Q: What does ML-r2SCAN+rVV10 give for Ge₂₂As₁₀Sb₆S₆₂ glass (at.%) (remark: a learned potential made the glass)?
A: The gravimetric density is 3.03 g/cm3.

Task: estimate the ML-r2SCAN result for Cu₄₀Ni₃₇Si₂₃ glass (at.%) (remark: a learned potential made the glass).
Answer: gravimetric density 7.84 g/cm3

Q: What does ML-r2SCAN+rVV10 give for (SiO₂)₀.₈₀₉(P₂O₅)₀.₁₂₄(CaO)₀.₀₆₇ glass (remark: a learned potential made the glass)?
A: The gravimetric density is 2.33 g/cm3.

Q: What does ML-r2SCAN+rVV10 give for Ag₅₉Ga₁₀As₁₈Se₁₃ glass (at.%) (remark: a learned potential made the glass)?
A: The gravimetric density is 7.83 g/cm3.

Task: estimate the ML-r2SCAN+rVV10 result for Si₀.₈₅Sr₀.₁₅O₁.₆₆N₀.₁₃ glass (remark: a learned potential made the glass).
Answer: gravimetric density 2.69 g/cm3

Q: What does ML-r2SCAN+rVV10 give for amorphous Sr62Ni38 oxynitride with 34% N (remark: a learned potential made the glass)?
A: The gravimetric density is 4.59 g/cm3.

Task: estimate the ML-r2SCAN+rVV10 result for amorphous Ta36Y33Al31 oxide (remark: a learned potential made the glass).
Answer: gravimetric density 6.06 g/cm3

Task: estimate the ML-r2SCAN result for Co₈₄Fe₅B₇C₄ glass (at.%) (remark: a learned potential made the glass).
Answer: gravimetric density 8.56 g/cm3

Q: What does ML-r2SCAN give for amorphous Fe65B19Zr16 (remark: a learned potential made the glass)?
A: The gravimetric density is 7.15 g/cm3.

Task: estimate the ML-r2SCAN+rVV10 result for Ge₂₆Si₁₆Se₅₈ glass (at.%) (remark: a learned potential made the glass).
Answer: gravimetric density 4.05 g/cm3

Task: estimate the ML-r2SCAN+rVV10 result for La₀.₅₄Al₀.₄₆O₀.₇₇N₀.₄₉ glass (remark: a learned potential made the glass).
Answer: gravimetric density 5.18 g/cm3

Task: estimate the ML-r2SCAN result for B₁₀P₅₆N₃₄ glass (at.%) (remark: a learned potential made the glass).
Answer: gravimetric density 3.00 g/cm3